formula, space group, functional, remark, highest zone-center phonon frequency [cm-1]
KCoCl3, P63/mmc, ML-r²SCAN+U, without LO-TO splitting, 297